A fitted model's guesses for known or invented materials (not first-principles results):

BiSe2 (space group C2/m), N on Se's site, in the growth that favours it most; ML-r2SCAN+rVV10 with HSE06 band edges (remark: further charges may be stable); formation energy (E<sub>F</sub> = E<sub>g</sub>/2) 3.61 eV
ordered Sn<sub>0.5</sub>Ge<sub>0.5</sub>Se (space group Pmc2<sub>1</sub>, No. 26), Se<sub>Sn</sub>, optimal growth conditions for forming the defect; ML-r2SCAN with HSE06 band edges (remark: further charges may be stable); formation energy (E<sub>F</sub> = E<sub>g</sub>/2) 1.54 eV
Mg2B2O5 (space group P-1), Mg vacancy, in the growth that favours it most; ML-r2SCAN with HSE06 band edges (remark: further charges may be stable); formation energy (E<sub>F</sub> = E<sub>g</sub>/2) 0.70 eV
Ca<sub>2</sub>NF (space group Fd-3m, No. 227), Gd<sub>Ca</sub>, optimal growth conditions for forming the defect; ML-r2SCAN with HSE06 band edges (remark: further charges may be stable); formation energy (E<sub>F</sub> = E<sub>g</sub>/2) -0.46 eV
Sr<sub>4</sub>AlNbO<sub>8</sub> (space group P2<sub>1</sub>/c, No. 14), Pr<sub>Sr</sub>, optimal growth conditions for forming the defect; ML-r2SCAN with HSE06 band edges (remark: further charges may be stable); formation energy (E<sub>F</sub> = E<sub>g</sub>/2) -1.39 eV
MgZn2Te3 (space group Cc), interstitial Cu; an ML model of the study of a defect (r2SCAN+rVV10, against HSE06's band edges) (remark: further charges may be stable); defect formation energy for a midgap Fermi level, minimized over the allowed atomic chemical potentials 1.42 eV
ordered Cd<sub>0.75</sub>Zn<sub>0.25</sub>S (space group P-43m, No. 215), Cd<sub>Zn</sub>, optimal growth conditions for forming the defect; ML-r2SCAN+rVV10 with HSE06 band edges (remark: further charges may be stable); formation energy (E<sub>F</sub> = E<sub>g</sub>/2) -0.03 eV
Bi3SbO7 (space group P-1), N on Bi's site, in the growth that favours it most; ML-r2SCAN with HSE06 band edges (remark: further charges may be stable); formation energy (E<sub>F</sub> = E<sub>g</sub>/2) 3.58 eV